Estimates, from a fitted model

Columns: ML-estimated band-gap energy [eV]; ML-estimated thermal conductivity k [W/(cm K)]
In2Mg2S2Se3 | 2.36, 0.0243
Bi2Se2.85Te0.15 | 0.41, 0.0090
Ba1 Hg1 O6 Y2 Zn1 | 3.29, 0.0155
Mn1 Te5 Zn4 | 2.26, 0.0394
Al0.45Cd0.55Sb0.76Te0.24 | 1.37, 0.0288
AgH (silver hydride) | 2.02, 0.0347
Rb9LaFe4O12 | 2.62, 0.0121
Eu1 Hg1 Se4 Si1 | 2.16, 0.0078
Ta2AgPSe10 | 1.30, 0.0108
Bi2 S7 Sb1 Tl2 | 1.26, 0.0055
Cu1 Rb3 S12 Ta2 | 1.85, 0.0098
Ag2 Pd1 S2 | 0.66, 0.0067
La0.8Nd0.2TeBiSO | 0.38, 0.0098
AgSnBiS3 | 1.02, 0.00438
Be1 In2 S4 | 2.77, 0.0309
As1 Cr2 Rb1 S7 | 1.47, 0.0133